Crystal & Space group & Method & Remark & Result \\
\hline
amorphous Zr34Ga29Ti20Ni17 oxide & - & ML-r²SCAN with HSE06's shift & a learned potential made the glass; this method failed a lab check & predicted optical band gap (Tauc) 4.33 eV \\
Sc13Te33S54 glass (at.%) & - & an ML model of a learned potential & - & mass density 3.92 g/cm3 \\
Cr3Si on ZnO(0001) & - & ML-r²SCAN with HSE06 band edges & this method failed a lab check & Schottky barrier height for electrons -0.36 eV \\
ThTiCrSbO8 & P2/c, no. 13 & ML-r2SCAN & - & isotope-pure κph at room temperature, averaged over directions (BTE, r2SCAN) 5.9 W/mK \\